These calculated values have been blurred a little, so none is exact.

The approximate r2SCAN+rVV10 with HSE06 band edges data give the valence band discontinuity ΔEv (positive if higher in CuInSe₂) for the CuInSe₂ (101)/TiO₂ (110) (P4₂/mnm) heterojunction as about 2.57 eV.
Question: For the (Hᵢ–Ca_Hf) defect complex in baddeleyite-type HfO₂ (remark: the host may rearrange around Ca_Hf(0)), what is the complex binding energy (neutral pair from neutral constituents, positive = bound) in approximate hybrid DFT (HSE06)? Answer: 4.27 eV.
Approximate r2SCAN+rVV10 with HSE06 band edges predicts the Schottky barrier height for electrons for the NbP (101)/Sc₂O₂S (0001) contact (remark: this method failed a lab check: a barrier's change between two metals on one substrate) to be about 1.1 eV.
Modelling the (Nᵢ–Hᵢ) defect complex in diamond cubic Si (Fd3̄m) with approximate hybrid DFT (HSE06), one finds that the complex binding energy (neutral pair from neutral constituents, positive = bound) is about 1.99 eV.
We report the approximate DFT (r2SCAN) upper bound on the 3D migration barrier for Ar migration by the interstitial mechanism in ZnO (P63mc, wurtzite, charge 0) as 0.6 eV.
In this work, the valence band discontinuity ΔEv (positive if higher in HfS₂) for monolayer InSe stacked on monolayer HfS₂ (remark: this method failed a lab check: barrier for holes) at the approximate r2SCAN+rVV10 with HSE06 band edges level is about -0.29 eV.
The approximate hybrid DFT (HSE06) functional places the (−1/0) charge transition level above the VBM for C on B's site next to N on B's site in h-BN (P63/mmc) at about 4.2 eV.
In this work, the metastable (+4/+5) charge transition level above the VBM for C on O's site next to La on Hf's site in HfZrO4 (Pc, an ordered alloy) (remark: the host may rearrange around C_O–La_Hf(+5); C_O–La_Hf(+5) may not be converged) at the approximate hybrid DFT (HSE06) level is about 3.50 eV.
Approximate r2SCAN+rVV10 with HSE06 band edges puts the valence band discontinuity ΔEv (positive if higher in MgPSe₃) for monolayer GeH stacked on monolayer MgPSe₃ (remark: this method failed a lab check: barrier for holes) at about -1.42 eV.
We consider Sc in place of Al, Ga or In at the interface of In0.5Al0.5As on In0.5Ga0.5As(001) (0.72×10¹⁴ per cm²), for which the approximate DFT (r2SCAN) shift of the VBO and CBO (In₀.₅Al₀.₅As − In₀.₅Ga₀.₅As) is 0.0 eV.
